Surrogate-model predictions

Calculations on a tin–scandium defect pair (Sn_Si–Sc_Si) in Si with estimated hybrid DFT (HSE06) yield a binding energy (positive if they attract) (Fermi level at the valence band's top) of 0.49 eV.
Calculations on W on Ga's site next to interstitial Na in beta-Ga2O3 (C2/m) with ML-predicted hybrid DFT (HSE06) yield a binding energy (positive if they attract) (Fermi level at the conduction band's bottom) of 0.06 eV.
With estimated hybrid DFT (HSE06), we obtain for W on La's site next to Zn on La's site in hexagonal La2O3 (P-3m1) a binding energy (positive if they attract) (W_La(0) + Zn_La(-1) → W_La–Zn_La(-1)) of 0.4 eV.
Calculations on gallium interstitial migration in ZnO (singly positive) with ML-predicted hybrid DFT (HSE06) yield a migration barrier of 0.75 eV.
Calculations on ruthenium interstitial migration in Ge (triply positive) with ML-predicted hybrid DFT (HSE06) yield a migration barrier of 1.06 eV.
Calculations on an oxygen–rhenium defect pair (O_i–Re_Hf) in polar orthorhombic HfO2 (Pca21, no. 29) with estimated hybrid DFT (HSE06) (remark: shallow levels aren't counted) yield a transition level above valence band (0/-1) of 3.2 eV.
With ML-hybrid DFT (HSE06), we obtain for a silicon–chlorine defect pair (Si_In–Cl_O) in bixbyite In2O3 a binding energy (positive if they attract) (Cl_O(+1) + Si_In(+1) → Cl_O–Si_In(+2)) of -0.07 eV.
Calculations on a chromium–tin defect pair (Cr_i–Sn_Si) in quartz (SiO2) (P3221, no. 154) with ML-predicted hybrid DFT (HSE06) (remark: shallow levels aren't counted) yield a transition level above valence band (+1/0) of 3.77 eV.
Calculations on a beryllium–titanium defect pair (Be_i–Ti_Ga) in GaAs with ML-hybrid DFT (HSE06) yield a binding energy (positive if they attract) (Fermi level at mid-gap) of 0.23 eV.
Calculations on Hf on Zr's site next to interstitial O in HfZrO4 (Pc) (an ordered alloy) with ML-estimated hybrid DFT (HSE06) (remark: shallow levels aren't counted) yield a transition level above valence band (+2/0) of 0.93 eV.
Calculations on a tantalum–selenium defect pair (Ta_Ge–Se_O) in rutile GeO2 (P42/mnm, no. 136) with surrogate hybrid DFT (HSE06) yield a binding energy (positive if they attract) (Se_O(+2) + Ta_Ge(+1) → Se_O–Ta_Ge(+3)) of -0.59 eV.
Calculations on a lithium–strontium defect pair (Li_i–Sr_Zr) in m-ZrO2 with surrogate hybrid DFT (HSE06) yield a binding energy (positive if they attract) (Sr_Zr(0) + Li_i(+1) → Sr_Zr–Li_i(+1)) of 0.34 eV.
Calculations on an antimony–arsenic defect pair (Sb_Al–As_N) in AlN with estimated hybrid DFT (HSE06) (remark: shallow levels aren't counted) yield a transition level above valence band (+4/+2) of 0.03 eV.
With ML-estimated hybrid DFT (HSE06), we obtain for Cl on C's site next to Nb on C's site in 4H-SiC (P63mc) a binding energy (positive if they attract) (between neutral defects) of 0.99 eV.
Calculations on a titanium–gallium defect pair (Ti_Zn–Ga_Zn) in ZnTe with ML-predicted hybrid DFT (HSE06) yield a binding energy (positive if they attract) (Ga_Zn(+1) + Ti_Zn(0) → Ga_Zn–Ti_Zn(+1)) of 0.16 eV.
With ML-predicted hybrid DFT (HSE06), we obtain for a vacancy–tantalum defect pair (Va_O–Ta_Al) in θ-Al2O3 (C2/m, no. 12) (remark: shallow levels aren't counted) a transition level above valence band (-1/-2) of 6.23 eV.
With ML-hybrid DFT (HSE06), we obtain for a selenium–beryllium defect pair (Se_S–Be_Mo) in 2H-MoS2 (P63/mmc, no. 194) a binding energy (positive if they attract) (Be_Mo(0) + Se_S(0) → Be_Mo–Se_S(0)) of 0.29 eV.
With estimated hybrid DFT (HSE06), we obtain for a lithium–vacancy defect pair (Li_i–Va_F) in cubic CaF2 (Fm-3m, no. 225) a binding energy (positive if they attract) (v_F(+1) + Li_i(+1) → v_F–Li_i(+2)) of -0.43 eV.
With ML-estimated DFT (r2SCAN), we obtain for fluorine interstitial migration in bcc Ta a migration barrier of 0.79 eV.
With surrogate hybrid DFT (HSE06), we obtain for a fluorine–chromium defect pair (F_i–Cr_i) in 2H-WS2 (P63/mmc, no. 194) a binding energy (positive if they attract) (between neutral defects) of 1.91 eV.
With ML-estimated hybrid DFT (HSE06), we obtain for a tantalum–beryllium defect pair (Ta_In–Be_In) in InP a binding energy (positive if they attract) (Be_In(-1) + Ta_In(+2) → Be_In–Ta_In(+1)) of 0.54 eV.
With ML-estimated hybrid DFT (HSE06), we obtain for a lanthanum–beryllium defect pair (La_Zr–Be_Si) in tetragonal ZrSiO4 (I41/amd, no. 141) a binding energy (positive if they attract) (Be_Si(-2) + La_Zr(-1) → Be_Si–La_Zr(-3)) of -0.58 eV.
Calculations on a phosphorus–phosphorus defect pair (P_N–P_N) in h-BN with ML-estimated hybrid DFT (HSE06) yield a binding energy (positive if they attract) (P_N(0) + P_N(+1) → P_N–P_N(+1)) of 0.7 eV.
With ML-estimated hybrid DFT (HSE06), we obtain for a magnesium–beryllium defect pair (Mg_Si–Be_Si) in beta-Si3N4 (remark: shallow levels aren't counted) a transition level above valence band (0/-1) of 0.86 eV.
With ML-predicted hybrid DFT (HSE06), we obtain for a beryllium–niobium defect pair (Be_i–Nb_Mg) in MgO (remark: shallow levels aren't counted) a transition level above valence band (+2/+1) of 4.93 eV.
With ML-estimated hybrid DFT (HSE06), we obtain for an oxygen–platinum defect pair (O_i–Pt_Si) in zinc-blende Si0.5Ge0.5 (an ordered alloy) (remark: shallow levels aren't counted) a transition level above valence band (-1/-2) of 1.08 eV.
With ML-DFT (r2SCAN), we obtain for tantalum interstitial migration in wurtzite BeO (singly positive) a migration barrier of 1.98 eV.
With ML-predicted hybrid DFT (HSE06), we obtain for a sodium–lutetium defect pair (Na_Ga–Lu_Zn) in monoclinic InGaZnO4 (P2/m, no. 10) (an ordered alloy) (remark: shallow levels aren't counted) a transition level above valence band (+1/0) of 0.51 eV.